Values estimated by a neural network for real and hypothetical materials (not first-principles results).

| formula | symmetry | theory | remark | result |
|---|---|---|---|---|
| Tl2S3 | C2/c | ML-DFT (r2SCAN) | - | electronic part of the relative permittivity at the r²SCAN level 9 |
| Zn2HgSeS2 | Cmc21 | ML-r²SCAN+rVV10 and HSE06 | - | electronic part of the relative permittivity (εel) 6.2 |
| amorphous 64.4HfO2·14.9Nb2O5·20.7ZrO2 | - | ML-r²SCAN with HSE06's shift | a learned potential made the glass; this method failed a lab check | estimated Tauc gap energy ET 4.4 eV |
| PdTe2 contact to monolayer WSSe (Se side down) | - | ML-r²SCAN+rVV10 | - | unrelaxed work of separation W_sep 0.3 J/m² |